Estimates, from a fitted model

For each compound: ML-estimated energy gap [eV]; ML-estimated elastic modulus E [GPa]; ML-estimated enthalpy of formation [eV/atom]; ML-estimated volume per atom [Å³]
NaZn4Ga5Te12: 1.62 42 -0.53 29.7
NbSCl: 1.38 75 -1.5 19.63
Sc2Ge2Se7: 1.38 49 -1.0 25.1
trigonal FeBr1.8Cl0.2 [#164]: 3.86 29 -0.9 25.5
Bi0.05Cr0.95Cl3: 2.10 36 -1.4 22.4
K0.98Na0.02LaSe2: 3.16 51 -2.0 31.8
K3EuAgCl6: 3.07 27 -2.1 28.6
Pr2CoRuO6: 0.43 140 -2.5 12.09
Pr4Hf(SeO)4: 1.33 110 -3.0 20.5
SrNd2O4: 4.87 140 -3.5 15.91
KAsS2: 2.23 20 -0.73 27.6
Ba3GeTe4: 1.73 44 -1.5 38.5
SrAl2As2: 1.01 100 -0.8 24.4
Sr3Se3BrO8: 4.32 63 -2.1 16.81
CsPrMgTe3: 2.11 28 -1.4 38.5
Sn0.99Cr0.01S: 1.06 50 -0.53 24.4
Rb2TeBr5.35Cl0.65: 2.04 19 -1.2 34.7
V0.4Ca0.6Cl3: 2.02 22 -1.9 26.2
Sr2YSbO6: 4.14 190 -3.0 14.04
Sm1.25Bi0.75S3: 1.30 80 -1.6 23.0
CaTaS2N: 1.44 130 -1.6 17.82
BaCsPS4: 3.96 25 -1.5 29.4
Ca2Te5V3O18: 2.45 90 -2.0 13.90
Li4PbO3.8S0.2: 3.44 80 -1.9 11.74